Estimates for ideal, clean interfaces

formula, theory, remark, W_sep [J m⁻²]
Al (001) on top of Sc2Si2O7 (110) (thortveitite type), ML-r²SCAN+rVV10, this method failed a lab check: a work of adhesion's change between two substrates, 0.65
Pm-3m BaMoO3(110) on Pm-3m KMgF3(100), ML-r²SCAN+rVV10, this method failed a lab check: work of separation, 0.99
TmIn3 (100) (Pm-3m)/NbB (010) (Cmcm) interface, ML-r²SCAN+rVV10, -, 4.03
Cs2PbCl6 (100) (Fm-3m)/Bi2Te2Se (0001) (R-3m) interface, ML-r²SCAN+rVV10, -, 0.12
ZrB2 (10-11) (P6/mmm)/Ir4Si5 (001) (P21/m) interface, ML-r²SCAN+rVV10, -, 3.43
Sr2NI (0001) (R-3m)/Cs2SnCl6 (111) (Fm-3m) interface, ML-r²SCAN+rVV10, -, 0.15
WSi2 (110) (I4/mmm)/CsAgO (110) (I4/m) interface, ML-r²SCAN+rVV10, this method failed a lab check: work of separation, 0.91
Hf (0001) on top of VB (101) (CrB type), ML-r²SCAN+rVV10, "this method has passed no lab check, and failed one on pairs that react", 4.56
Co2Si (001) (Pnma)/Si2N2O (100) (Cmc21) interface, ML-r²SCAN+rVV10, this method failed a lab check: work of separation, 2.57
Na (110) (Im-3m)/SrPd5 (10-10) (P6/mmm) interface, ML-r²SCAN+rVV10, -, 2.15
P63/mmc Hf(10-11) on Fm-3m KF(100), ML-r²SCAN+rVV10, this method failed a lab check: work of separation, 0.63
Hf3Ge2 (100) (P4/mbm)/SrHg (100) (Pm-3m) interface, ML-r²SCAN+rVV10, -, 1.93